# Estimates from a network trained on simulations for real and hypothetical materials (not calculations)

With ML-DFT (r2SCAN), we obtain for Nb2Cd2O7 (Fd-3m) (remark: without LO-TO splitting) a maximum zone-center phonon frequency (no LO-TO splitting) of 887 cm^-1.

Calculations on Cr2AgS3Cl (P21/m) with ML-DFT (r2SCAN) (remark: without LO-TO splitting) yield a maximum zone-center phonon frequency (no LO-TO splitting) of 386 cm^-1.

Calculations on Sb2O2BrCl (P4mm) with ML-DFT (r2SCAN) (remark: without LO-TO splitting) yield a maximum zone-center phonon frequency (no LO-TO splitting) of 550 cm^-1.

With ML-r²SCAN+U, we obtain for PdNi3O8 (R-3m) (remark: without LO-TO splitting) a maximum zone-center phonon frequency (no LO-TO splitting) of 625 cm^-1.

Calculations on Pr3TlO6 (Cmc21) with ML-DFT (r2SCAN) (remark: without LO-TO splitting) yield a maximum zone-center phonon frequency (no LO-TO splitting) of 560 cm^-1.

With ML-r²SCAN+U, we obtain for La3VSi6Bi2O21 (P-1) (remark: without LO-TO splitting) a maximum zone-center phonon frequency (no LO-TO splitting) of 1090 cm^-1.

Calculations on SnFeZnF6 (C2) with ML-PBEsol+U (remark: without LO-TO splitting) yield a maximum zone-center phonon frequency (no LO-TO splitting) of 426 cm^-1.

Calculations on Li2MgFeO4 (P2) with ML-r²SCAN+U (remark: without LO-TO splitting) yield a maximum zone-center phonon frequency (no LO-TO splitting) of 645 cm^-1.

Calculations on Ho4RbCs3O8 (R-3m) with ML-r²SCAN+rVV10 (remark: without LO-TO splitting) yield a maximum zone-center phonon frequency (no LO-TO splitting) of 539 cm^-1.

With ML-r²SCAN+rVV10, we obtain for InRb3S3 (C2/m) (remark: without LO-TO splitting) a maximum zone-center phonon frequency (no LO-TO splitting) of 339 cm^-1.

Calculations on DyYbB2O6 (P21/c) with ML-DFT (r2SCAN) (remark: without LO-TO splitting) yield a maximum zone-center phonon frequency (no LO-TO splitting) of 1337 cm^-1.

With ML-hybrid DFT (HSE06), we obtain for Sc2CaS4 (I-42d) (remark: without LO-TO splitting) a maximum zone-center phonon frequency (no LO-TO splitting) of 357 cm^-1.

With ML-r²SCANh, we obtain for TiW4Zn4Li2O16F6 (C2/m) (remark: without LO-TO splitting) a maximum zone-center phonon frequency (no LO-TO splitting) of 964 cm^-1.

With ML-HSEsol, we obtain for ZnMgP4 (C2) (remark: without LO-TO splitting) a maximum zone-center phonon frequency (no LO-TO splitting) of 489 cm^-1.

Calculations on Bi2HgO4 (Fd-3m) with ML-r²SCANh (remark: without LO-TO splitting) yield a maximum zone-center phonon frequency (no LO-TO splitting) of 563 cm^-1.

Calculations on Sc2SnO4 (Pnma) with ML-B3LYP (remark: without LO-TO splitting) yield a maximum zone-center phonon frequency (no LO-TO splitting) of 682 cm^-1.